Estimated by a model fitted to DFT

At the ML-estimated r2SCAN level, Se on interstitial sites in the -2 charge state in HfSiO4 (space group I41/amd) (zircon-type) shows a migration barrier of 0.64 eV. According to surrogate r2SCAN, S(Ni) diffusing via V(Ni) in Ni (space group Fm-3m) (fcc) has a hopping barrier for long-range diffusion of 1.11 eV. At the estimated r2SCAN level, the F interstitial in Nb (space group Im-3m) (bcc) shows an activation energy for migration of 0.74 eV. At the surrogate r2SCAN level, Ti_i with charge 0 in SiC (space group F-43m) (3C) shows an energy barrier for diffusion (excluding formation) of 2.32 eV. According to estimated HSE06, Cd migration by the interstitial mechanism in Ga2O3 (space group C2/m) (β-phase, charge +2) has a migration barrier of 0.67 eV. According to surrogate r2SCAN, Na migration by the vacancy mechanism in Ru (space group P63/mmc) (hcp, on Ru's site, paired with a vacancy of Ru) has a long-range migration barrier of 2.46 eV. According to estimated HSE06, interstitially diffusing Cr in charge state +2 in zinc-blende BAs has a migration energy of 2.18 eV. According to ML-predicted HSE06, Mn_int, q = +2 in rutile GeO2 has a migration energy of 0.48 eV.